{"formula": "Cd2Pb2I7F", "sg": "P2, #3", "xc": "ML-HSE06+D3", "estimated band gap [eV]": 2.99}
{"formula": "La3HfNb4Si4", "sg": "Pnma, #62", "xc": "ML-PBEsol", "resistivity at 300 K [μΩ cm]": 128}
{"formula": "Hf3Ga16Cu5Ir15", "sg": "Pm, #6", "xc": "ML-r²SCAN", "formation energy [eV per atom]": -0.51}
{"formula": "film of tetragonal GeO2(110) on hexagonal GaS(0001)", "xc": "ML-r2SCAN+rVV10 with HSE06 band edges", "valence offset (film less substrate) [eV]": -3.31}
{"formula": "tetragonal MoSi2(001) contact on cubic Mg2Sn(110)", "xc": "ML-r2SCAN+rVV10 with HSE06 band edges", "remark": "this method failed a lab check", "electron barrier [eV]": 0.06}
{"formula": "largely disordered HfPt/a-HfO2 interface, with 7 interfacial O atoms per nm²", "xc": "ML-r²SCAN", "remark": "a learned potential made the glass; this method failed a lab check", "effective work function [eV]": 3.91}
{"formula": "film of cubic Si(111) on orthorhombic TcP3(100)", "xc": "ML-r2SCAN+rVV10 with HSE06 band edges", "valence offset (film less substrate) [eV]": 0.19}
{"formula": "Zn0.375Cd0.625Se/MgS0.4375Se0.5625 on GaSb(001)", "xc": "ML-HSE06+SOC", "remark": "this method failed a lab check", "hole barrier from the first layer into the second [eV]": 0.90}
{"formula": "film of NiSi2 on InAlAs2(110)", "xc": "ML-r²SCAN", "interface energy [J/m²]": 0.97}
{"formula": "TaNb3Pt4In3Sn", "sg": "I222, #23", "case": "(011) surface plane", "xc": "ML-r2SCAN+rVV10", "surface energy [J/m²]": 2.12}
{"formula": "Rb2IrAgH6", "sg": "Pm-3m, #221", "xc": "ML-r2SCAN+rVV10", "mean electron effective mass [electron masses]": 0.55}
{"formula": "BTeI", "sg": "Pca2_1, #29", "xc": "ML-r2SCAN+rVV10", "shear modulus [GPa]": 16.8}
{"formula": "Li3ScZrO5", "sg": "R3, #146", "xc": "ML-HSE06", "estimated band gap [eV]": 6.02}
{"formula": "ZnAl2ZrN4", "sg": "Pmn2_1, #31", "xc": "ML-r2SCAN+rVV10", "shear modulus [GPa]": 77}
{"formula": "KTbSi2O6", "sg": "P-1, #2", "xc": "ML-r²SCAN", "mean electron effective mass [electron masses]": 0.50}
{"formula": "Sr3LaCu2Dy2O10", "sg": "P21", "case": "(001) surface", "xc": "ML-r²SCAN", "surface energy [J/m²]": 1.08}
{"formula": "MnNBr", "sg": "Pmmn, #59", "case": "(001) surface plane", "xc": "an ML model of the study of adsorption in HSE06+D4 (starting from r2SCAN's structures)", "adsorption energy of O by HSE06+D4 [eV]": 3.15}
{"formula": "Fr2Cd2Te3", "sg": "C2/c, #15", "case": "temperature: 300", "xc": "ML-r2SCAN+rVV10", "mean lattice thermal conductivity with one isotope of each element at 300 K by the Boltzmann equation in r2SCAN [W/(m K)]": 0.32}
{"formula": "Ti2Nb2VB6", "sg": "Cmmm, #65", "case": "(132) surface plane", "xc": "ML-r²SCAN", "surface energy [J/m²]": 3.29}
{"formula": "non-crystalline B2O3-Al2O3-SiO2-ZrO2 (molar ratio 34.1:24.6:36.5:4.8)", "xc": "ML-r2SCAN+rVV10", "remark": "a learned potential made the glass", "Young's modulus [GPa]": 60}
{"formula": "Zr4ScTi3Fe3Re", "sg": "R-3m, #166", "case": "(10-14) surface plane", "xc": "ML-LDA", "work function [eV]": 3.64}
{"formula": "Ba5Zn2Hg3S10", "sg": "F222", "xc": "ML-r²SCAN", "bulk modulus [GPa]": 40.8}
{"formula": "W3Ga8", "sg": "C2/m", "case": "(113) surface", "xc": "ML-r²SCAN", "surface energy [J/m²]": 1.45}
{"formula": "cubic SrMg(110) on trigonal BaZnO2(10-10)", "xc": "ML-r2SCAN+rVV10", "remark": "this method failed a lab check", "work of separation [J/m²]": 2.00}
{"formula": "ordered Cd0.5Zn0.5Se", "sg": "Pmn2_1, #31", "xc": "ML-r2SCAN+rVV10", "mean electron effective mass [electron masses]": 0.117}
{"formula": "Mg6In5Sn", "sg": "Immm, #71", "xc": "ML-PBEsol", "resistivity at 300 K [μΩ cm]": 7.1}
{"formula": "amorphous In38Sb35Al20W7 oxide", "xc": "ML-r2SCAN+rVV10", "remark": "a learned potential made the glass", "Young's modulus [GPa]": 106}
{"formula": "Al5Cr6Ag7", "sg": "C2/m, #12", "xc": "ML-r²SCAN", "shear modulus [GPa]": 45.4}
{"formula": "amorphous SiO2/HfO2 with an oxide layer of 75% Sc and 25% Ga", "xc": "ML-r²SCAN", "remark": "a learned potential made the glass; this method failed a lab check; the HfO2 is largely crystalline", "threshold shift [V]": -0.092}
{"formula": "TlAuI3", "sg": "R-3, #148", "case": "(10-11) surface plane", "xc": "ML-r2SCAN+rVV10", "ionization potential [eV]": 5.95}
{"formula": "Ca4Ta6O19", "sg": "I23, #197", "xc": "ML-r2SCAN+rVV10", "mean electron effective mass [electron masses]": 0.71}
{"formula": "YRuBN", "sg": "P4/nmm, #129", "xc": "ML-r²SCAN", "resistivity at 300 K [μΩ cm]": 26.1}